{"compound": "HgTlCl3", "space_group": "#6", "method": "ML-r²SCAN+rVV10", "enthalpy of formation [eV per atom]": -0.99}
{"compound": "Bi3SnCa2", "space_group": "#9", "method": "ML-r²SCAN+rVV10", "enthalpy of formation [eV per atom]": -0.56}
{"compound": "AuCa2Te", "space_group": "#90", "method": "ML-r²SCAN+rVV10", "enthalpy of formation [eV per atom]": -1.23}
{"compound": "Mg15BaTe8S8", "space_group": "#5", "method": "ML-HSEsol", "enthalpy of formation [eV per atom]": -1.30}